crystal; symmetry; system; method; remark; result
Sc5Sb4Se; Immm, orthorhombic; -; ML-r2SCAN+rVV10; -; formation enthalpy -1.28 eV/atom
Ag2SbGa2; C2/m, monoclinic; -; ML-r²SCAN; without LO-TO splitting; top zone-centre optical mode 205 cm⁻¹
Ga4SnSb2Se; I-4, tetragonal; (102) surface; ML-r²SCAN; -; surface energy 0.54 J m-2
lithium beryllium carbide (Li3BeC2); Cm, monoclinic; carbon–lithium anti-site defect pair, charge: 0; ML-r²SCAN; -; total energy change on exchanging the positions of two nearby atoms 3.56 eV
strontium scandium titanium sulfide (SrSc2TiS6); C2, monoclinic; -; ML-r2SCAN and r2SCAN+rVV10; -; static relative permittivity 24.8
SiSn6Pt3Au8; C2/m, monoclinic; -; ML-r²SCAN; -; predicted E_g 0.00 eV
barium nickel antimonide (Ba3Ni2Sb4); C2/m, monoclinic; -; ML-r2SCAN+rVV10; -; Drude plasma frequency 2.14 eV
film of Pt(111) on W2B(101); -; -; ML-r2SCAN+rVV10; this method failed a lab check; interfacial cleavage energy 5.24 J m-2
tetragonal Pt3Ge(101)/tetragonal Cu2ZnGeSe4(001) contact; -; -; ML-r2SCAN+rVV10 with HSE06 band edges; this method failed a lab check; n-type Schottky barrier 0.16 eV
amorphous Ni58N42; -; -; ML-r²SCAN; a learned potential made the glass; ΔE_form 0.22 eV/atom
niobium gold nitride (NbAuN2); Pna21, orthorhombic; (100) surface; ML-RPBE; -; adsorption energy of atomic nitrogen at the GGA-RPBE level 1.51 eV
CaNiSi2O6; Ima2, orthorhombic; -; ML-r2SCAN+U; -; predicted E_g 4.02 eV
GaSb/AlAsSb (Sb fraction 0.25) heterostructure grown on AlAs(001); -; -; ML-HSE06+SOC; this method failed a lab check; band offset VBM(GaSb) − VBM(AlAs0.75Sb0.25) 1.25 eV
orthorhombic PdGe(101)/rhombohedral As(0001) interface; -; -; ML-r2SCAN+rVV10; this method failed a lab check; work of separation (WoS) 1.05 J m-2
strontium hafnium tin oxide (Sr4Hf3SnO12); P-1, triclinic; 300 K; ML-r²SCAN; -; κ_L (isotopically pure) 4.1 W/(m·K)
sillenite Bi12SiO20(110)/cubic RuS2(100) heterojunction, fit 2; -; -; ML-r2SCAN+rVV10 with HSE06 band edges; -; band offset VBM(Bi12SiO20) − VBM(RuS2) -0.63 eV